Values estimated by a neural network (not calculations):

With ML-r2SCAN, we obtain for BaTaCrRu [P321] a degree of transport spin polarisation of -4 %.

Calculations on Ti4CuGa3 [Pmma] with ML-r2SCAN yield a degree of transport spin polarisation of -2 %.

Calculations on intermetallic Ni3Pd3Pt2 [Immm] with ML-r2SCAN yield a degree of transport spin polarisation of 30 %.

With ML-r2SCAN, we obtain for Ca2NiIn2 [C2/m] a degree of transport spin polarisation of 9 %.